Machine-learning estimates, not calculations

crystal; space group; system; functional; result
2H-WS2; P63/mmc; interstitial F next to interstitial W; ML-estimated DFT-HSE06; complex binding energy (neutral pair from neutral constituents, positive means attraction) 1.79 eV
quartz (SiO₂); No. 154; As_Si-Ca_Si complex; estimated DFT-HSE06; complex binding energy (neutral pair from neutral constituents, positive means attraction) 3.96 eV
diamond-cubic Ge; Fd-3m; vacancy of Ge next to interstitial Na; ML-predicted DFT-HSE06; complex binding energy (EF at the VBM, positive means attraction) 0.56 eV
c-In₂O₃; -; Be_In-Fᵢ complex; ML-predicted DFT-HSE06; complex binding energy (Be_In⁰ + Fᵢ⁰ → (Be_In–Fᵢ)⁰, positive means attraction) 0.97 eV